Estimated by a model fitted to DFT

| Formula | Functional | Remark | Work of separation [J/m²] |
|---|---|---|---|
| Pm-3m AuZn(111)/P63/mmc GaSe(0001) junction | ML-predicted r2SCAN+rVV10 | this method failed a lab check: work of separation | 0.5 |
| P4/nmm TaMoN(001)/Fd-3m Gd2Ti2O7(100) junction | ML-predicted r2SCAN+rVV10 | this method failed a lab check: work of separation | 1.6 |
| Pbcn FeAl3Si2(110)/I4/mcm TiSb2(112) junction | ML-predicted r2SCAN+rVV10 | - | 1.7 |
| Cu(001) on NbSi2(11−21) (C40 structure) | ML-predicted r2SCAN+rVV10 | this method has passed no lab check, and failed one on pairs that react | 3.2 |